compound & functional & remark & work of separation [J/m²] \\
\hline
rhombohedral LaAlO3(0001)/mullite-type Bi2Al4O9(010) stack & ML-r2SCAN+rVV10 & this method failed a lab check & 0.8 \\
rhombohedral NaLuS2(0001)/rhombohedral RbIO3(11-20) stack & ML-r2SCAN+rVV10 & this method failed a lab check & 0.4 \\
C2/m Hf2Te(001) on Pm-3m CsPbCl3(100) & ML-r2SCAN+rVV10 & this method failed a lab check & 0.7 \\
F-43m ZnSe(110) on I41/amd YSi2(001) & ML-r2SCAN+rVV10 & this method failed a lab check & 0.7 \\
Fm-3m TiN(100) on Cmc21 TaP2(111), fit 3 & ML-r2SCAN+rVV10 & this method failed a lab check & 1.5 \\
fcc Cu(100)/cubic BP(110) stack & ML-r2SCAN+rVV10 & this method failed a lab check & 2.4 \\
orthorhombic PtGe(001)/cubic TiN(100) stack & ML-r2SCAN+rVV10 & this method failed a lab check & 1.4 \\
fcc Au(100)/pyrite-type PdAs2(100) stack & ML-r2SCAN+rVV10 & this method failed a lab check & 1.9 \\